{"formula": "NiPtF6", "sg": "P-1", "case": "Ni and Pt on each other's sites, charge: 0", "xc": "ML-r2SCAN", "defect formation energy E_form of a closely spaced antisite pair [eV]": 2.4}